Surrogate-model predictions

crystal, theory, remark, work of separation [J/m²]
P2_1/c TaON(100)/R-3c GaF3(01-12) junction, ML-predicted r2SCAN+rVV10, -, 1.72
R-3m PtCoO2(0001)/Pa-3 MgTe2(100) junction, ML-predicted r2SCAN+rVV10, this method failed a lab check: work of separation, 3
P6_3/mmc ScTe(10-10)/P6_3/mmc RhTe(10-11) junction, ML-predicted r2SCAN+rVV10, -, 1.13
Fm-3m TiC(100) on P-3m1 Co2AlSi2(11-20), ML-predicted r2SCAN+rVV10, -, 2.4
Fd-3m YNi2(110) on F-43m BeS(110), ML-predicted r2SCAN+rVV10, this method failed a lab check: work of separation, 1.82
Fm-3m TaN(100) on Cmcm ScGe(001), ML-predicted r2SCAN+rVV10, -, 1.89
P6/mmm YSi2(10-11)/Pnnm CuSe2(010) junction, ML-predicted r2SCAN+rVV10, -, 1.18
Pa-3 PdSb2(110)/Fm-3m Pt(110) junction, ML-predicted r2SCAN+rVV10, -, 3.27
Fd-3m YRh2(110)/I4_1md NbAs(001) junction, ML-predicted r2SCAN+rVV10, -, 4.18
Fddd TiGe2(111) on Fm-3m Cu(110), ML-predicted r2SCAN+rVV10, -, 2.67
P42/mnm MoO2(100) on Fm-3m Al(110), ML-predicted r2SCAN+rVV10, -, 1.83
P6_3/mmc WS2(0001)/F-43m AlAs(111)A junction, ML-predicted r2SCAN+rVV10, -, 0.35
Cmcm Nb2B3(010) on Pa-3 CuS2(110), ML-predicted r2SCAN+rVV10, -, 3.81
Pnma PtGe(001)/C2/m Lu2Si2O7(110) junction, ML-predicted r2SCAN+rVV10, this method failed a lab check: work of separation, 0.79
NbSi2(0001) with a Ce(111) overlayer, ML-predicted r2SCAN+rVV10, "this method has passed no lab check, and failed one on pairs that react", 3.1
Cmcm CrB(021) on Fm-3m Co(100), ML-predicted r2SCAN+rVV10, -, 6.34